A fitted model's guesses for possibly hypothetical materials (not calculations).

With ML-r2SCAN+rVV10, we obtain for the ScCd2Cl7(10-2) surface (P21, monoclinic) a specific surface energy of 0.23 J m⁻².

Calculations on the HfZr2GaN(11-22) surface (P6322, hexagonal) with ML-r2SCAN yield a specific surface energy of 1.98 J m⁻².

With ML-r2SCAN, we obtain for the KSc2ThTe2(10-12) surface (P-3m1, trigonal) a specific surface energy of 0.48 J m⁻².

With ML-r2SCAN+rVV10, we obtain for the Ca2YAgSe4(001) surface (Amm2, orthorhombic) a specific surface energy of 0.63 J m⁻².

With ML-PBEsol, we obtain for the Cs2ThZr6Sc2Te4(010) surface (Cmce, orthorhombic) a specific surface energy of 0.14 J m⁻².

With ML-r2SCAN+rVV10, we obtain for the (0001) face of platinum sesquisulfide (Pt2S3) (R-3m, rhombohedral) a specific surface energy of 0.21 J m⁻².

With ML-r2SCAN+rVV10, we obtain for the (110) face of thallium indium selenide (TlInSe2) (I-42d, tetragonal) a specific surface energy of 0.38 J m⁻².

Calculations on the (110) face of burnt lime (CaO) (Fm-3m, cubic) with ML-r2SCAN yield a specific surface energy of 1.46 J m⁻².

With ML-PBEsol, we obtain for the SmIrIn(0001) surface (P-62m, hexagonal) a specific surface energy of 1.38 J m⁻².

With ML-r2SCAN, we obtain for the (10-10) surface of LaCo5 (P6/mmm) a specific surface energy of 1.54 J m⁻².

With ML-r2SCAN, we obtain for the (111) surface of Li2Sc3Si3Pt5Au (Cm) a specific surface energy of 1.39 J m⁻².

With ML-r2SCAN, we obtain for the Ti6NiPd(111) surface (F4132, cubic) a specific surface energy of 2.06 J m⁻².

Calculations on the NaMn4LaSe6(102) surface (I41/amd, tetragonal) with ML-r2SCAN yield a specific surface energy of 0.44 J m⁻².

Calculations on the (0001) surface of Ta2N3 (P63/mmc) with ML-r2SCAN yield a specific surface energy of 0.38 J m⁻².

Calculations on the (001) surface of CuAlO2 (I-42d) with ML-r2SCAN yield a specific surface energy of 1.27 J m⁻².

With ML-r2SCAN, we obtain for the (102) surface of YHf3Ga4 (P2/m) a specific surface energy of 1.57 J m⁻².

With ML-r2SCAN, we obtain for the Mn8Cd7PbGe16P32(100) surface (P-4, tetragonal) a specific surface energy of 0.85 J m⁻².

With ML-r2SCAN, we obtain for the SrBiGaO5(113) surface (C2/c, monoclinic) a specific surface energy of 1.02 J m⁻².

With ML-r2SCAN, we obtain for the Y6Fe2Ga(011) surface (Immm, orthorhombic) a specific surface energy of 1.15 J m⁻².

With ML-r2SCAN, we obtain for the (110) surface of Na3WN3 (C2/m) a specific surface energy of 0.65 J m⁻².

Calculations on the TlIn3SbRh3O2(100) surface (P-1, triclinic) with ML-r2SCAN yield a specific surface energy of 0.61 J m⁻².

With ML-r2SCAN, we obtain for the C14H11NO2(02-3) surface (P-1, triclinic) a specific surface energy of 0.08 J m⁻².

Calculations on the K2CaMgP2(031) surface (Ibam, orthorhombic) with ML-r2SCAN+rVV10 yield a specific surface energy of 0.59 J m⁻².

With ML-r2SCAN+rVV10, we obtain for the Ba3Sc2P4(11-1) surface (C2/c, monoclinic) a specific surface energy of 0.74 J m⁻².

Calculations on the NaTiSe2(10-14) surface (R-3m, rhombohedral) with ML-r2SCAN yield a specific surface energy of 0.34 J m⁻².

With ML-r2SCAN, we obtain for the NiV9O15(101) surface (P-1, triclinic) a specific surface energy of 1.44 J m⁻².

With ML-r2SCAN+rVV10, we obtain for the (0001) surface of Sn2S3 (R-3m) a specific surface energy of 0.14 J m⁻².

Calculations on the Au2RuBe(114) surface (P4/mmm, tetragonal) with ML-r2SCAN yield a specific surface energy of 1.36 J m⁻².

With ML-r2SCAN, we obtain for the (010) surface of Sc3CuZn (Cmcm) a specific surface energy of 1.30 J m⁻².

Calculations on the (11-20) surface of CdZnSnAs2Te (P3m1) with ML-r2SCAN+rVV10 yield a specific surface energy of 0.52 J m⁻².

Calculations on the (12-31) surface of Mg6Ir2Pd (P-3m1) with ML-r2SCAN yield a specific surface energy of 1.20 J m⁻².

With ML-r2SCAN, we obtain for the AmBiTeO6(2-1-12) surface (P312, trigonal) a specific surface energy of 0.76 J m⁻².